Estimated by a model fitted to DFT

We ran ML-predicted r2SCAN+rVV10 on Pm-3m TlCl(100) on Pm-3m CsPbF3(100) and found that its ideal work of separation is 0.29 J m-2.